* tetragonal InMnSr2N [P4/mmm]: ML-r²SCAN colour CIELAB (L*) 72